Machine-learning estimates, not calculations

| Crystal | Functional | Remark | Work of separation (WoS) [J m⁻²] |
|---|---|---|---|
| F-43m AlAs(110) on Pnma CaZrO3(100) | ML-r2SCAN+rVV10 | - | 2 |
| tetragonal K2MgH4(001)/tetragonal ScPO4(110) junction | ML-r2SCAN+rVV10 | - | 0.4 |
| monoclinic NbSb2(20-1)/orthorhombic IrGe(001) junction | ML-r2SCAN+rVV10 | - | 1.8 |
| orthorhombic Cu3Sn(001)/B1 MgO(100) junction | ML-r2SCAN+rVV10 | this method failed a lab check: work of separation | 0.5 |
| cubic YSe(100)/cubic ZrRh3(110) junction | ML-r2SCAN+rVV10 | - | 2.7 |
| hexagonal Zr(0001)/layered hexagonal MgMoN2(0001) junction | ML-r2SCAN+rVV10 | this method failed a lab check: work of separation | 2.2 |
| Fm-3m Rh(100) on Pnnm FeAs2(101) | ML-r2SCAN+rVV10 | this method failed a lab check: work of separation | 3.7 |
| cubic CoSi2(110)/face-centered cubic Pt(110) junction | ML-r2SCAN+rVV10 | - | 4.6 |
| P-31m Ta2N(10-10) on Fm-3m ThN(100) | ML-r2SCAN+rVV10 | - | 4.4 |
| face-centered cubic Au(100)/monoclinic HgCdO2(11-1) junction | ML-r2SCAN+rVV10 | this method failed a lab check: work of separation | 1.2 |
| P-6m2 WN(10-10) on I41md NbAs(103) | ML-r2SCAN+rVV10 | - | 1 |
| cubic Fe(100)/cubic InAs(110) junction | ML-r2SCAN+rVV10 | this method failed a lab check: work of separation | 2 |
| Pnma YScO3(110) on Fm-3m ThO2(110) | ML-r2SCAN+rVV10 | - | 1.4 |
| monoclinic MoO2(010)/orthorhombic MgSiN2(010) junction | ML-r2SCAN+rVV10 | this method failed a lab check: work of separation | 1.9 |
| B2 SmRh(111)/rhombohedral PdCoO2(0001) junction | ML-r2SCAN+rVV10 | - | 4.6 |
| F-43m ScAuSn(100) on P63/mmc WS2(0001) | ML-r2SCAN+rVV10 | - | 0.5 |
| Im-3m W(110) on Fm-3m ZrC(100) | ML-r2SCAN+rVV10 | - | 3.7 |
| cubic NaCl(100)/rhombohedral MoS2(0001) junction | ML-r2SCAN+rVV10 | - | 0.2 |
| cubic Laves phase YRh2(110)/cubic ScB12(100) junction | ML-r2SCAN+rVV10 | - | 4 |
| hexagonal Ta2AlC(0001)/orthorhombic BiVO4(010) junction | ML-r2SCAN+rVV10 | this method failed a lab check: work of separation | 3 |
| tetragonal YPO4(100)/tetragonal ZnF2(110) junction | ML-r2SCAN+rVV10 | - | 1.3 |
| cubic ZrRu(100)/cubic Y2Ti2O7(100) junction | ML-r2SCAN+rVV10 | this method failed a lab check: work of separation | 2.2 |
| Fm-3m InTe(111) on Pnma MgB4(100) | ML-r2SCAN+rVV10 | this method failed a lab check: work of separation | 0.8 |
| cubic MnS(100)/cubic Cs2SnCl6(100) junction | ML-r2SCAN+rVV10 | - | 0.2 |
| Pm-3m HoTl(111) on I4/mcm TiSb2(112) | ML-r2SCAN+rVV10 | - | 2.4 |
| Im-3m Mo(110) on C2/c ZnSiO3(110) | ML-r2SCAN+rVV10 | this method failed a lab check: work of separation | 2 |
| CsCl-type TiRe(110)/tetragonal CuAl2(211) junction | ML-r2SCAN+rVV10 | - | 4.1 |
| Im-3m Ta(110) on P43212 Y2Ge2O7(001) | ML-r2SCAN+rVV10 | this method failed a lab check: work of separation | 2.4 |
| P63mc CdS(0001)B on F-43m GaAs(111)B | ML-r2SCAN+rVV10 | - | 1.1 |
| Fm-3m Au(111) on Im-3m Nb(111) | ML-r2SCAN+rVV10 | - | 4 |
| cubic C(110)/skutterudite CoSb3(110) junction | ML-r2SCAN+rVV10 | - | 2.7 |
| Pm-3m ScRh3(111) on R-3c AlF3(0001) | ML-r2SCAN+rVV10 | this method failed a lab check: work of separation | 1 |